Calculated results with some random noise added

crystal  space group  system  theory  result
alpha-Al2O3  R-3c  complex of one H atom in an interstitial position and an extra O atom between lattice sites at nearest-neighbour separation  approximate HSE06  +1/-1 charge-state transition energy above the VBM 3.72 eV
bixbyite Sc2O3  -  Hf_i in charge state +2, unpaired electrons: 2  approximate HSE06  rate-limiting migration barrier (in all three dimensions) 2.32 eV